Estimated by a model fitted to DFT

baddeleyite-type hafnium(IV) oxide, complex formed by Fe in an interstitial position and Y on the Hf site ($\mathrm{Fe_{i}}$–$\mathrm{Y_{Hf}}$)
functional: ML-estimated HSE06 hybrid DFT
binding energy E$_b$ (($\mathrm{Y_{Hf}}$–$\mathrm{Fe_{i}}$)$^{•••}$ formed from $\mathrm{Y_{Hf}}$′ + $\mathrm{Fe_{i}}^{••••}$, isolated defects minus complex): 1.21 eV